Wherever a method is named below, the value is a machine-learned estimate of what it would give, not a calculation or measurement. Some random noise has been added.

The estimated r2SCAN+rVV10 data give the work of separation after relaxation for Pd(111)/SiO2(101) (α-cristobalite structure) with an amount of Cl equivalent to 0.58 ML between film and substrate (remark: this method failed a lab check: a work of adhesion's change between two substrates) as 0.4 J/m2.
Estimated r2SCAN solute segregation energy (energy with the dopant at its preferred interface site less that with it in the semiconductor) for Sn on the Si sublattice where amorphous In0.9P0.1O1.6 meets Si(001) (remark: an idealized interface; a learned potential made the glass): about -0.5 eV.
The binding energy (drop in energy from two distant neutral defects to one neutral pair) for the 1NN complex of O at an interstitial site with the F-on-O substitution in polar orthorhombic HfO2, according to estimated HSE06, is 4.13 eV.
With exchange and correlation described by estimated HSE06, the defect-pair binding energy for the Hf-on-Ti substitution immediately neighbouring Ag at a site normally held by Ti in TiO2 (I41/amd) (remark: all defects neutral) is 0.3 eV.
The separation energy per unit area (after relaxation, impurity kept on the side that minimizes the energy) obtained with estimated r2SCAN+rVV10 for Nb(110) on ZrO2(100) (polar orthorhombic hafnia structure) with 0.60 ML of F where the two meet (remark: this method failed a lab check: a work of adhesion's change between two substrates) is 1.8 J/m2.
If you need the defect binding energy (pair and separate parts all uncharged, positive means bound) for B occupying one Ga site as a nearest neighbour of the V_Ga defect in InGaAs2 (P-4m2), estimated HSE06 gives about 0.3 eV.
Estimated HSE06 predicts the neutral-state binding energy for a single Se atom replacing S with substitutional F on the S site as its nearest neighbour in zinc-blende ZnS to be 0.6 eV.
The estimated r2SCAN+rVV10 functional places the relaxed work of separation (cost per unit area of detaching the film, with the impurity on the more favourable face) for the Ir(111)/Al-ended Ti3AlC2(0001) (312 MAX structure) interface after the addition of 1.1e15 atoms/cm² of H (remark: this method has passed no lab check, and failed one on pairs that react) at about 3.0 J/m².
For an interface holding H at a dose of 6.1e14 cm^-2 between Nb(110) and LaScO3(010) (orthorhombic perovskite structure) (remark: this method failed a lab check: a work of adhesion's change between two substrates), the relaxed separation work at the estimated r2SCAN+rVV10 level of theory is 1.9 J/m².
Here the relaxed separation work for Ag(111) on baddeleyite-type ZrO2(111) with 1.0e15 F atoms per square centimetre trapped beneath the film (remark: this method failed a lab check: a work of adhesion's change between two substrates) is given by estimated r2SCAN+rVV10 as about 1.45 J/m2.
We report the estimated r2SCAN relaxed film-substrate work of separation for Ru(0001) deposited over Cl impurities at 1.4e15 cm⁻² on rutile-type SnO2(110) (remark: not checked against measurements) as 0.3 J/m².
For the complex formed when the H_i defect joins a vacancy with one Ga on neighbouring lattice sites in silicon, estimated HSE06 gives the trapping energy (energy released when the neutral cluster binds one more neutral interstitial) as about 2.68 eV.
